bcc W(111)/trigonal SrZn₂P₂(0001) Schottky contact by ML-r²SCAN+rVV10 with HSE06 band edges (remark: this method failed a lab check) → E_c − E_F at the interface 0.50 eV
cubic LaZn(100)/cubic InAs(100) Schottky contact by ML-r²SCAN+rVV10 with HSE06 band edges (remark: this method failed a lab check) → E_c − E_F at the interface -0.39 eV
hexagonal Pd₂Si(0001)/cubic ScF₃(110) Schottky contact by ML-r²SCAN+rVV10 with HSE06 band edges (remark: this method failed a lab check) → E_c − E_F at the interface 2.18 eV
trigonal PtSe₂(0001)/monoclinic YNbO₄(010) Schottky contact by ML-r²SCAN+rVV10 with HSE06 band edges (remark: this method failed a lab check) → E_c − E_F at the interface 1.70 eV
fcc Pt(111)/trigonal Mg₄Ta₂O₉(0001) Schottky contact by ML-r²SCAN+rVV10 with HSE06 band edges (remark: this method failed a lab check) → E_c − E_F at the interface 3.69 eV
cubic PtAl(100)/cubic CaTe(100) Schottky contact by ML-r²SCAN+rVV10 with HSE06 band edges (remark: this method failed a lab check) → E_c − E_F at the interface 0.97 eV
1T'-MoTe₂(001)/hexagonal LiO(101̄0) Schottky contact by ML-r²SCAN+rVV10 with HSE06 band edges (remark: this method failed a lab check) → E_c − E_F at the interface 3.26 eV
CrB-type TaB(001)/hexagonal AlN(101̄0) Schottky contact by ML-r²SCAN+rVV10 with HSE06 band edges (remark: this method failed a lab check) → E_c − E_F at the interface 2.44 eV